Surrogate-model predictions

surrogate r²SCAN+rVV10 run on orthorhombic PdS2(001) on top of tetragonal InGaP2(112) [zincblende (110)] finished: work of separation = 0.29 J m⁻²
surrogate r²SCAN+rVV10 run on Ta(110)/SrO(001) (remark: this method failed a lab check: a work of adhesion's change between two substrates) finished: work of separation = 1.29 J m⁻²
surrogate r²SCAN+rVV10 run on cubic NbO(100) on top of cubic SrTl(110) finished: work of separation = 1.68 J m⁻²
surrogate r²SCAN+rVV10 run on Ca(111)/ZrC(001) (remark: this method has passed no lab check, and failed one on pairs that react) finished: work of separation = 1.69 J m⁻²
surrogate r²SCAN+rVV10 run on orthorhombic ScGe2(010) on top of cubic GaAs(110) (remark: this method failed a lab check: work of separation) finished: work of separation = 1.46 J m⁻²
surrogate r²SCAN+rVV10 run on tetragonal In(110) on top of orthorhombic Cs2S(100) (remark: this method failed a lab check: work of separation) finished: work of separation = 0.35 J m⁻²
surrogate r²SCAN+rVV10 run on monoclinic BiVO4(110) on top of trigonal Nd2O3(0001) finished: work of separation = 1.11 J m⁻²
surrogate r²SCAN+rVV10 run on tetragonal Zr9S2(001) on top of tetragonal NbAs(001) finished: work of separation = 4.26 J m⁻²
surrogate r²SCAN+rVV10 run on cubic HoHg(110) on top of rhombohedral YOF(0001) (remark: this method failed a lab check: work of separation) finished: work of separation = 0.78 J m⁻²
surrogate r²SCAN+rVV10 run on Fd-3m LuRh2(100) on Pm-3m ZrIr3(100) finished: work of separation = 4.39 J m⁻²
surrogate r²SCAN+rVV10 run on cubic RhSi(100) on top of tetragonal Hf2Si(001) finished: work of separation = 4.36 J m⁻²
surrogate r²SCAN+rVV10 run on P4/mmm MnIr(110) on C2/m As2Te3(001) (remark: this method failed a lab check: work of separation) finished: work of separation = 2.62 J m⁻²
surrogate r²SCAN+rVV10 run on monoclinic Nb2O5(100) on top of orthorhombic ZnAs(001) finished: work of separation = 0.58 J m⁻²
surrogate r²SCAN+rVV10 run on cubic CsF(100) on top of rhombohedral AgScO2(01-12) finished: work of separation = 0.62 J m⁻²
surrogate r²SCAN+rVV10 run on Au(001)/rutile-type TiO2(101) (remark: this method failed a lab check: a work of adhesion's change between two substrates) finished: work of separation = 0.68 J m⁻²
surrogate r²SCAN+rVV10 run on cubic YPt2(110) on top of tetragonal InGaSb2(112) [zincblende (110)] (remark: this method failed a lab check: work of separation) finished: work of separation = 2.12 J m⁻²
surrogate r²SCAN+rVV10 run on orthorhombic PdSi(011) on top of orthorhombic ZrSi2(010) finished: work of separation = 3.02 J m⁻²
surrogate r²SCAN+rVV10 run on hexagonal YB2(11-20) on top of orthorhombic HfGe2(010) finished: work of separation = 3.02 J m⁻²
surrogate r²SCAN+rVV10 run on Fm-3m Th(110) on P21/m TaSe3(10-2) finished: work of separation = 2.42 J m⁻²
surrogate r²SCAN+rVV10 run on rhombohedral Pt2Te3(0001) on top of cubic HfW2(111) finished: work of separation = 2.5 J m⁻²
surrogate r²SCAN+rVV10 run on orthorhombic Ir3Si4(100) on top of cubic YP(100) finished: work of separation = 1.49 J m⁻²
surrogate r²SCAN+rVV10 run on hexagonal Re(10-10) on top of trigonal TiSe2(0001) finished: work of separation = 1.7 J m⁻²
surrogate r²SCAN+rVV10 run on cubic NbN(100) on top of hexagonal PbI2(0001) [4H polytype] (remark: this method failed a lab check: work of separation) finished: work of separation = 0.44 J m⁻²
surrogate r²SCAN+rVV10 run on hexagonal TaB2(10-12) on top of SiC(110) [F-43m] (remark: this method failed a lab check: work of separation) finished: work of separation = 3.5 J m⁻²
surrogate r²SCAN+rVV10 run on cubic YbIn(110) on top of rhombohedral Al2O3(01-12) (remark: this method failed a lab check: work of separation) finished: work of separation = 1.2 J m⁻²
surrogate r²SCAN+rVV10 run on trigonal Ti2O(10-10) on top of tetragonal YPO4(110) (remark: this method failed a lab check: work of separation) finished: work of separation = 1.94 J m⁻²
surrogate r²SCAN+rVV10 run on Fddd BaAu2P4(011) on P63/mmc WSe2(0001) finished: work of separation = 0.35 J m⁻²
surrogate r²SCAN+rVV10 run on cubic CoSi2(110) on top of hexagonal Li3As(0001) (remark: this method failed a lab check: work of separation) finished: work of separation = 1.04 J m⁻²
surrogate r²SCAN+rVV10 run on cubic Ti3InN(100) on top of hexagonal Co(0001) finished: work of separation = 4.12 J m⁻²
surrogate r²SCAN+rVV10 run on cubic Yb(100) on top of orthorhombic ZrSi2(001) finished: work of separation = 2.2 J m⁻²
surrogate r²SCAN+rVV10 run on hexagonal CdS(11-20) on top of orthorhombic AgCd2GaS4(100) finished: work of separation = 1.15 J m⁻²
surrogate r²SCAN+rVV10 run on cubic ThSe(100) on top of rhombohedral KSmS2(0001) (remark: this method failed a lab check: work of separation) finished: work of separation = 0.16 J m⁻²